Ag2CuSiO4 (Pc); ML-r2SCAN; polaron binding energy E_pol (electron): 85 meV
Zn4Al6O12S (I-43m); ML-r2SCAN; polaron binding energy E_pol (electron): 120 meV
Ca3SiRuO7 (Pmma); ML-r2SCAN; polaron binding energy E_pol (electron): 209 meV
tin(IV) sulfate (Sn(SO4)2) (C2/m); ML-r2SCAN; polaron binding energy E_pol (electron): 176 meV
RaRhF6 (R-3m); ML-r2SCAN; polaron binding energy E_pol (electron): 205 meV
NiB2 (Pnma); ML-r2SCAN; polaron binding energy E_pol (electron): 22 meV
Ba5Ti4S13 (I4/mmm); ML-r2SCAN+rVV10 and r2SCAN; polaron binding energy E_pol (electron): 49 meV
BeZnCdHgTe2S2 (Pmn21); ML-r2SCAN+rVV10 and r2SCAN; polaron binding energy E_pol (electron): 13 meV
CaFeAsO (P63mc); ML-r2SCAN; polaron binding energy E_pol (electron): 45 meV
BeSb2Se4 (C2/m); ML-r2SCAN+rVV10 and r2SCAN; polaron binding energy E_pol (electron): 20 meV
Al3AsP2 (Cmc21); ML-r2SCAN; polaron binding energy E_pol (electron): 17 meV
Ag3OsF7 (Cm); ML-r2SCAN; polaron binding energy E_pol (electron): 136 meV
gadolinium iodide (GdI3) (R-3); ML-r2SCAN+rVV10 and r2SCAN; polaron binding energy E_pol (electron): 128 meV
Ra3Te2O9 (P63/mmc); ML-r2SCAN; polaron binding energy E_pol (electron): 107 meV
CuGeON (Pmc21); ML-r2SCAN; polaron binding energy E_pol (electron): 47 meV
BaCaGa4O8 (Imm2); ML-r2SCAN; polaron binding energy E_pol (electron): 111 meV
Ba2GaSbS5 (Cmc21); ML-r2SCAN+rVV10 and r2SCAN; polaron binding energy E_pol (electron): 50 meV
SrBe(SO4)2 (R-3); ML-r2SCAN; polaron binding energy E_pol (electron): 174 meV
TlAcTe2 (R-3m); ML-r2SCAN+rVV10 and r2SCAN; polaron binding energy E_pol (electron): 27 meV
Sr4Ta6Ag4Pb2O23 (P21); ML-r2SCAN; polaron binding energy E_pol (electron): 169 meV
Mg3Zn3Se4S2 (P-1); ML-r2SCAN+rVV10 and r2SCAN; polaron binding energy E_pol (electron): 25 meV
scandium borate (ScBO3) (C2/c); ML-r2SCAN; polaron binding energy E_pol (electron): 393 meV
Lu3AlO6 (R-3); ML-r2SCAN; polaron binding energy E_pol (electron): 128 meV
strontium gallate (SrGa2O4) (Cmc21); ML-r2SCAN; polaron binding energy E_pol (electron): 113 meV